Machine-learning estimates for materials that may not exist (not first-principles results)

Calculations on V4C (space group P-4m2) with ML-DFT (r2SCAN) yield a bulk elastic modulus of 217 GPa.

Calculations on amorphous Al64Ti22P14 with ML-DFT (r2SCAN) (remark: a learned potential made the glass) yield a density (d) of 3.6 g/cm³.

With ML-DFT (r2SCAN), we obtain for a (001)-oriented surface of Rb4TaNb3O8F8 (space group P2/c) an ionisation energy of 5.2 eV.

Calculations on ScMnRh2 (space group P4/mmm) with ML-DFT (r2SCAN) yield a shear modulus of 73 GPa.

Calculations on BaS(100) deposited on Ga2Te5(100) with ML-r2SCAN+rVV10 with HSE06 band edges yield a VBO (BaS relative to Ga2Te5) of 0.6 eV.

Calculations on the (110) surface of Sc3VRu4 (space group P4/mmm) with ML-DFT (r2SCAN) yield a surface energy σ of 2.2 J m-2.

With ML-DFT (r2SCAN), we obtain for Sc7In8GaCoRu7Rh8 (space group Pmmm) a bulk elastic modulus of 167 GPa.

Calculations on I-42d CuGaSe2(110) on F-43m ErNiSb(110) with ML-r2SCAN+rVV10 with HSE06 band edges (remark: 4f levels left out) yield a VBO (CuGaSe2 relative to ErNiSb) of -0.6 eV.

Calculations on amorphous Y88Al12 with ML-DFT (r2SCAN) (remark: a learned potential made the glass) yield a density (d) of 4.5 g/cm³.

With ML-hybrid DFT (HSE06), we obtain for the (001) surface of C24H26CuO4 (space group P-1) (from the bulk band edges) an ionisation energy of 5.5 eV.

Calculations on KSrMnBr5 (space group C2/c) with ML-hybrid DFT (HSE06) yield a predicted band-gap energy of 5.1 eV.

Calculations on Be3BN3 (space group P63/m) with ML-hybrid DFT (HSE06) yield a predicted band-gap energy of 4.4 eV.

With ML-DFT (r2SCAN), we obtain for Na7Nb2O9 (space group Cmce) a ΔEf of -2.2 eV atom⁻¹.

With ML-DFT (r2SCAN), we obtain for AlInGeSe4 (space group P-4) a ΔEf of -0.6 eV atom⁻¹.

With ML-r2SCAN+rVV10 with HSE06 band edges, we obtain for Sb on Ge's site in MgGeSb2 (space group I-42d) (in the growth that favours it most) (remark: further charges may be stable) a formation energy ΔEf with the Fermi level at the center of the bandgap of 0.7 eV.

Calculations on ZnGa5Cu6Y3O24 (space group I-42m) with ML-DFT (r2SCAN) (remark: without LO-TO splitting) yield a highest phonon wavenumber at q = 0 (without LO–TO splitting) of 729 cm^-1.